Surrogate-model predictions

ML-predicted r²SCAN+rVV10 predicts that the hexagonal NbN (10-10)/CaGa4O7 (100) interface (remark: this method failed a lab check: work of separation) has a work of separation of 1.63 J/m². ML-predicted r²SCAN+rVV10 gives the cubic C (110)/CaO2H2 (0001) interface a work of separation of 0.48 J/m². ML-predicted r²SCAN+rVV10 gives the Tb2O2Te (102)/RbNdO2 (10-14) interface a work of separation of 0.88 J/m². ML-predicted r²SCAN+rVV10 predicts that P-3m1 CaMg2N2(0001) on P-3m1 Rb2PtC2(11-20) has a work of separation of 0.63 J/m². ML-predicted r²SCAN+rVV10 gives Pnma Co2Si(100) on Fd-3m ScNi2(110) a work of separation of 4.76 J/m². ML-predicted r²SCAN+rVV10 predicts that the Ru (0001)/CoPt (001) interface has a work of separation of 4.91 J/m². ML-predicted r²SCAN+rVV10 gives Pbcn Mo2C(101) on Cmcm CaPtO3(010) (remark: this method failed a lab check: work of separation) a work of separation of 4.31 J/m². ML-predicted r²SCAN+rVV10 predicts that the CaAl4O7 (100)/LaP (100) interface has a work of separation of 0.76 J/m². ML-predicted r²SCAN+rVV10 predicts that R-3m Ti8C5(01-12) on Fm-3m Ag(111) has a work of separation of 2.1 J/m². ML-predicted r²SCAN+rVV10 predicts that the ThIr5 (10-10)/SiC (110) (F-43m) interface (remark: this method failed a lab check: work of separation) has a work of separation of 3.78 J/m². ML-predicted r²SCAN+rVV10 predicts that WO3 (−101) (monoclinic tungsten trioxide type) covered by Pt (111) (remark: this method failed a lab check: a work of adhesion's change between two substrates) has a work of separation of 0.53 J/m². ML-predicted r²SCAN+rVV10 gives Fm-3m Li2S(111) on Fm-3m LiH(100) a work of separation of 0.32 J/m².